In0.375Al0.625As0.6875Sb0.3125/MgS0.5625Te0.4375 on InP(110) by ML-HSE06 + spin-orbit coupling (remark: this method failed a lab check) -> valence-band offset (In$_{0.375}$Al$_{0.625}$As$_{0.6875}$Sb$_{0.3125}$ minus MgS$_{0.5625}$Te$_{0.4375}$) 1.24 eV
amorphous SiO2/HfO2 with an oxide layer of 50% Ce and 50% W by ML-r²SCAN (remark: a learned potential made the glass; this method failed a lab check; the HfO2 is largely crystalline) -> threshold voltage shift ΔV$_{th}$ -0.474 V
trigonal ZrTe$_2$(0001) contact to trigonal ZrS$_2$(0001) by ML-r2SCAN+rVV10 with HSE06 band edges (remark: this method failed a lab check) -> electron Schottky barrier 0.32 eV
Rb$_2$BaSnTe$_4$ (space group #121) by ML-r2SCAN+rVV10, quasi-harmonic to first order -> average linear CTE at 300 K (r2SCAN) 22.8 ppm/°C